Surrogate-model predictions

crystal, method, remark, result
orthorhombic BaH₂(001) covered by tetragonal Hf₂Si(101), ML-predicted r2SCAN+rVV10, this method failed a lab check: work of separation, work per unit area to separate the interface into two free surfaces 1.38 J/m2
Cmcm CaAg(010) on P4/nmm LaCuOSe(101), ML-predicted r2SCAN+rVV10, this method failed a lab check: work of separation, work per unit area to separate the interface into two free surfaces 1.36 J/m2
Cu3Au(111) on MoN(10−11) (δ-MoN structure), ML-predicted r2SCAN+rVV10, "this method has passed no lab check, and failed one on pairs that react", reversible work per unit area to separate the interface into two free surfaces 2.76 J/m2
tetragonal Ba₂Nb₅O₉(001) covered by tetragonal NbAs(001), ML-predicted r2SCAN+rVV10, -, work per unit area to separate the interface into two free surfaces 2.5 J/m2
Pm-3m VIr3(111) on R3m InSe(0001), ML-predicted r2SCAN+rVV10, this method failed a lab check: work of separation, work per unit area to separate the interface into two free surfaces 1.06 J/m2
cubic CsHgF₃(100) covered by cubic Si(111), ML-predicted r2SCAN+rVV10, -, work per unit area to separate the interface into two free surfaces 2.89 J/m2
tetragonal GeO₂(110) covered by orthorhombic ZrPtGe(001), ML-predicted r2SCAN+rVV10, this method failed a lab check: work of separation, work per unit area to separate the interface into two free surfaces 1.25 J/m2
orthorhombic TlAgTe(100) covered by orthorhombic SrCaGe(001), ML-predicted r2SCAN+rVV10, -, work per unit area to separate the interface into two free surfaces 1.36 J/m2